Estimated by a model fitted to DFT

B1 MgO, single Sc atom replacing Mg paired with Se occupying one O site at nearest-neighbour distance by surrogate HSE06 → binding energy associated with Sc_Mg(+1) + Se_O(+1) → Sc_Mg–Se_O(+2) -0.45 eV